None of the values below was calculated or measured; each is a machine-learned estimate of what the named method would yield. Some random noise has been added.

We report the estimated r²SCAN interface segregation energy (lowest-energy interface site minus semiconductor bulk site) for an interstitial niobium atom at the interface of Pt (fcc) on Si(111) (remark: an idealized interface) as about -1.9 eV.
Q: What is the estimated r²SCAN interfacial dopant segregation energy for an extra titanium atom between lattice sites at the buried interface of GdSi-covered Ge(100) (remark: an idealized interface)? A: -2.8 eV.
Next is boron at a site normally held by Ge at the interface of NiGa on Ge(100) (remark: an idealized interface), where estimated r²SCAN puts the interfacial segregation energy at -0.4 eV.
Turning to the Pt_i defect where a-B$_{0.9}$Hf$_{0.1}$O$_{1.55}$ meets Si(100) (remark: an idealized interface; a learned potential made the glass), the estimated r²SCAN dopant segregation energy (best interface site relative to the semiconductor interior, negative if the interface is preferred) amounts to -0.7 eV.
